Surrogate-model predictions (not first-principles results):

We ran ML-DFT-r2SCAN on hexagonal ordered ScMg0.5Zn0.5Ga (P-6m2) and found that its shear modulus is 58 GPa.
When the junction between Zn0.25Mg0.75S0.4375Te0.5625 and In0.4375Al0.5625As0.625P0.375 on a (001) Zn0.5625Cd0.4375Te substrate is calculated with ML-HSE06 with spin–orbit coupling (remark: this method failed a lab check), the hole barrier from the first layer into the second is -0.64 eV.
When amorphous Al35Se33Ta32 oxide is calculated with an ML model of a learned potential, the density is 4.58 g/cm³.
When cadmium sulfide (0001) covered by copper(II) sulfide is calculated with ML-DFT-r2SCAN, the interface energy is 0.67 J/m².